Machine-learning estimates for possibly hypothetical materials (not simulated directly).

Calculations on KGa2(N3)N2 (space group Cmc21) with ML-r²SCAN shifted to the HSE06 gap yield a Δn at 589 nm of 0.27.
Calculations on TiGeSe2S2 (space group I4/mcm) with ML-r²SCAN+rVV10 yield a second-order elastic constant C33 of 64 GPa.
With ML-r²SCAN+U and HSE06, we obtain for BiMoAsO₆ (space group C2) a maximum polar LO phonon wavenumber of 867 cm-1.
Calculations on Hf₂ZrGa₂ (space group P4/mbm) with ML-r2SCAN yield a second-order elastic constant C33 of 172 GPa.